Approximate values: calculated results with some random noise added.

Evaluating the change in electron Schottky barrier height for B for Si in plane 1 (site 1, with 2 Ge and 2 Si as neighbours) at a contact of amorphous Ti0.50(Si,Ge)0.50 on Si0.5Ge0.5, sample 13 with approximate r2SCAN (VASP, relaxed) gives about 0.1 eV.
For a system consisting of a defect pair of sodium at the cadmium position and silver at the cadmium position (NaCd–AgCd) in sphalerite-type cadmium telluride, the approximate hybrid DFT (HSE06) binding energy of the complex for E_F = E_v + E_g/2 (energy cost of separating the pair) is about -0.3 eV.
At the approximate hybrid DFT (HSE06) level, the transition level ε(−/0) measured from the VBM for a defect pair of titanium at the silicon position and magnesium at the silicon position (TiSi–MgSi) in beta-silicon nitride (P6_3/m) is 1.1 eV.
The approximate LDA (VASP, on a learned potential's structure, mesh ang: 32) functional places the mean segregation energy ΔE_seg per point defect for the Σ3(111) grain boundary of rhodium with solute Cl in interstice 1 at about -1.84 eV.
Here the conduction-band edge of Zn0.25Mg0.75Se above that of InP for InP/Zn0.25Mg0.75Se on InP(110) (remark: this method failed a lab check: barrier for electrons) is given by approximate HSE06+SOC as about 0.6 eV.
The approximate LDA (VASP, on a learned potential's structure) number for the mean segregation energy ΔE_seg per point defect of the Σ3(112) GB in W with interstitial C at site 1 in a 2× supercell is -1.7 eV.
Estimated energy change on segregation from the bulk for Ga for Ge in plane 1 (site 1, with 1 Ti, 2 Ge and 2 Si as neighbours) at a contact of amorphous Ti0.33(Si,Ge)0.67 on Si0.5Ge0.5, sample 4 (approximate r2SCAN (VASP, relaxed)): -0.9 eV.
The approximate hybrid DFT (HSE06) prediction for the interface segregation energy with respect to a bulk-like site in GaAs of the Be-on-Al or Be-on-Ga substitutional defect at the interface of Al0.5Ga0.5As on (001) GaAs (1.56×10¹⁴ atoms/cm²) is 0.1 eV.
Method: approximate r2SCAN+rVV10; property: work of interfacial separation; structure: a cubic Co2FeGa(111)/cubic Na2O(111) junction (remark: this method failed a lab check: work of separation); value: about 2.0 J m-2.
The approximate DFT (r2SCAN) data give the segregation energy relative to bulk germanium for Cu as an interstitial at the interface of GaAs on Ge(001) (0.78×10¹⁴ per cm²) (remark: another sort of site lies lower) as -0.10 eV.
The approximate DFT (r2SCAN) number for the barrier to migration along the (0 0 1) plane of W migration by the interstitial mechanism in La2O3 (P-3m1, hexagonal, charge +6) is about 1.87 eV.
Density functional theory with approximate hybrid DFT (HSE06) puts the transition level ε(0/2+) measured from the VBM for fluorine at the nitrogen position (FN) in wurtzite gallium(III) nitride at about 2.93 eV.
We consider the tetragonal MgSiAs2(100)/cubic HfO2(111) interface, for which the approximate r2SCAN+rVV10 with HSE06 band edges conduction-band edge of MgSiAs2 above that of HfO2 is about 0.14 eV.
Density functional theory with approximate PBE0 puts the transition level ε(0/+) measured from the VBM for tungsten at the hafnium position (WHf) in orthorhombic hafnium dioxide (HfO2) (Pca2_1) at 3.6 eV.
For the cubic DyH2(111)/cubic Si(110) interface (remark: this method failed a lab check: a barrier's change between two metals on one substrate; 4f levels left out), approximate r2SCAN+rVV10 with HSE06 band edges gives the Schottky barrier Φ_n as about 0.71 eV.
The entry for a defect pair of a vacant nitrogen site and scandium at the gallium position (VN–ScGa) in wurtzite gallium(III) nitride records the approximate DFT (r2SCAN) lowest energy found at a separation of 4.54 Å relative to the nearest-neighbor pair (charge state +3) as 0.12 eV.
